1. ML GeS contacted by TaS$_{2}$: ML-r²SCAN+rVV10 unrelaxed work of separation 0.37 J/m²
2. ML phosphorene contacted by Pt(110): ML-r²SCAN+rVV10 unrelaxed work of separation 3.75 J/m²
3. ML BiOI contacted by NiTe$_{2}$: ML-r²SCAN+rVV10 unrelaxed work of separation 0.24 J/m²
4. monolayer BiOCl on graphite: ML-r²SCAN+rVV10 unrelaxed work of separation 0.25 J/m²
5. monolayer WSSe (Se side down) on TaC(100): ML-r²SCAN+rVV10 unrelaxed work of separation 0.54 J/m²
6. ML PdS$_{2}$ contacted by Rh(111): ML-r²SCAN+rVV10 unrelaxed work of separation 2.08 J/m²
7. ML antimonene contacted by Re(0001): ML-r²SCAN+rVV10 unrelaxed work of separation 1.57 J/m²
8. monolayer HfSe2 on PtTe2: ML-r²SCAN+rVV10 unrelaxed work of separation 0.26 J/m²
9. ML ZrS$_{2}$ contacted by TaN(100): ML-r²SCAN+rVV10 unrelaxed work of separation 2.10 J/m²
10. ML ZrSe$_{2}$ contacted by In(101): ML-r²SCAN+rVV10 unrelaxed work of separation 0.55 J/m²
11. monolayer ZrNCl on TaN(110): ML-r²SCAN+rVV10 unrelaxed work of separation 1.57 J/m²
12. ML α-In$_{2}$Se$_{3}$ (tetrahedral In down) contacted by Au(100): ML-r²SCAN+rVV10 unrelaxed work of separation 0.57 J/m²
13. ML MoSi$_{2}$N$_{4}$ contacted by 1T-TaS$_{2}$: ML-r²SCAN+rVV10 unrelaxed work of separation 0.31 J/m²
14. ML GaTe contacted by ZrTe$_{2}$: ML-r²SCAN+rVV10 unrelaxed work of separation 0.24 J/m²
15. ML SnO contacted by Cu(100): ML-r²SCAN+rVV10 unrelaxed work of separation 1.24 J/m²
16. ML PtSe$_{2}$ contacted by TiTe$_{2}$: ML-r²SCAN+rVV10 unrelaxed work of separation 0.28 J/m²
17. ML BiOI contacted by TaSe$_{2}$: ML-r²SCAN+rVV10 unrelaxed work of separation 0.24 J/m²
18. ML α-In$_{2}$Se$_{3}$ (octahedral In down) contacted by NbS$_{2}$: ML-r²SCAN+rVV10 unrelaxed work of separation 0.27 J/m²
19. monolayer Bi2Te3 on ZrTe2: ML-r²SCAN+rVV10 unrelaxed work of separation 0.25 J/m²
20. ML Sb$_{2}$Te$_{3}$ contacted by Cu$_{3}$Au(111): ML-r²SCAN+rVV10 unrelaxed work of separation 1.01 J/m²
21. ML MoSi$_{2}$N$_{4}$ contacted by Al(110): ML-r²SCAN+rVV10 unrelaxed work of separation 0.28 J/m²
22. monolayer WSSe (Se side down) on Sb(01-12): ML-r²SCAN+rVV10 unrelaxed work of separation 0.35 J/m²
23. ML GaS contacted by VS$_{2}$: ML-r²SCAN+rVV10 unrelaxed work of separation 0.26 J/m²
24. ML phosphorene contacted by Ta$_{2}$Se: ML-r²SCAN+rVV10 unrelaxed work of separation 0.35 J/m²